- monolayer α-In2Se3 (octahedral In down) contacted by TiS2: ML-r2SCAN+rVV10 with HSE06 band edges (remark: this method failed a lab check) electron barrier 0.47 eV